bilayer ZrTeS / ML-r2SCAN+rVV10 (remark: this method failed a lab check) / work of separation: 0.283 J/m²
hexagonal Au (gold) (P6<sub>3</sub>/mmc), (10-10) surface plane / an ML model of the study of adsorption in HSE06+D4 (starting from r2SCAN's structures) / adsorption energy of H by HSE06+D4: -0.02 eV